ML-DFT (r2SCAN) gives the (11-20) surface of ThIrSb (P-62m) a specific surface energy of 1.03 J/m².

ML-DFT (r2SCAN) gives crystalline Ir₃Cu on top of amorphous HfO₂ (remark: a learned potential made the glass) an unrelaxed interfacial separation energy per unit area of 1.37 J/m².

ML-r2SCAN with HSE06's shift gives a-Al₀.₇₁Y₀.₂Zr₀.₀₉Ox (remark: a learned potential made the glass; this method failed a lab check) an estimated band gap energy by the Tauc method of 5.71 eV.

ML-r2SCAN+rVV10 with HSE06 band edges predicts that GaSb(110) on a MgGeAs₂(110) substrate has a ΔE_v (film relative to the substrate) of 0.73 eV.

ML-DFT (r2SCAN) predicts that SnSr on amorphous ZrO2 (remark: a learned potential made the glass) has an unrelaxed interfacial separation energy per unit area of 2.02 J/m².

ML-HSE06 with spin–orbit coupling predicts that GaSb/Zn0.8125Cd0.1875Te on GaSb(001) (remark: this method failed a lab check) has a ΔE_c (second layer relative to the first layer) of 0.47 eV.

ML-DFT (r2SCAN) gives TmNbC₂(101̄4) surface (No. 166) a specific surface energy of 1.40 J/m².

ML-DFT (r2SCAN) gives Pb₂C₅O₉Br (No. 34) a formation energy of -1.21 eV atom⁻¹.

ML-r2SCAN+rVV10 with HSE06 band edges gives Bi₂TeO₅(100) on a La₄Ti₃O₁₂(101̄4) substrate a ΔE_v (film relative to the substrate) of 0.44 eV.

ML-DFT (r2SCAN) predicts that crystalline VW on top of amorphous Al₂O₃, with 4.5 interfacial O atoms per nm² (remark: a learned potential made the glass) has an unrelaxed interfacial separation energy per unit area of 2.16 J/m².

ML-DFT (r2SCAN) gives Sc₅Pt₄Hg (No. 166) a plasma frequency ω_p of 5.31 eV.

ML-r2SCAN+rVV10 gives bilayer WSe2 (remark: this method failed a lab check) a work of separation of 0.350 J/m².

ML-r2SCAN+rVV10 predicts that C₁₄H₁₄MnN₁₀ (No. 2) has an electron band mass of 8.0 m_0.

ML-r2SCAN+rVV10 gives the (10-11) surface of Y2PtTe2 (P-3m1) a specific surface energy of 0.49 J/m².

ML-DFT (r2SCAN) gives NaHoF4 (P1) a low-frequency dielectric constant of 8.7.

ML-HSE06 with spin–orbit coupling predicts that the junction between In₀.₅₆₂₅Al₀.₁₈₇₅Ga₀.₂₅As₀.₉₃₇₅P₀.₀₆₂₅ and InₓAl₁₋ₓAs (x = 0.5625) on InP(001) (remark: this method failed a lab check) has a ΔE_v (first layer relative to the second layer) of 0.10 eV.

ML-r2SCAN+rVV10 gives Li₉Y₆Ni₃Sb₉As₂ (No. 164) an estimated E_g of 0.00 eV.

ML-r2SCAN+rVV10 gives Mg₄H₄BaO₆ (No. 19) an elastic shear modulus of 48.8 GPa.

ML-hybrid DFT (HSE06) gives Y₂IrO₆(001) surface (No. 19) (from the bulk band edges) an ionisation energy of 7.34 eV.

ML-r2SCAN+rVV10 predicts that YOF(0001) covered by MnIr(101) (remark: this method failed a lab check) has a work of separation of 0.60 J/m².

ML-DFT (r2SCAN) gives Fe₀.₄Si₀.₃₄Zr₀.₂₆ metallic glass (remark: a learned potential made the glass; the modulus is about 15% above a fully relaxed glass's) an E-modulus of 144 GPa.

ML-DFT (r2SCAN) gives a neutral Sb vacancy defect (Vac_Sb) in SrHf₃Sb₄ (No. 166) (Sb-rich conditions) a defect formation enthalpy ΔH_f of 3.03 eV.

ML-DFT (r2SCAN) gives YPt₂Ge₂(001) surface (No. 14) an adsorption energy of CO calculated with the r²SCAN functional of -1.16 eV.

ML-DFT (r2SCAN) predicts that CaSbO₃ (No. 146) has an optical dielectric constant calculated with r2SCAN of 4.23.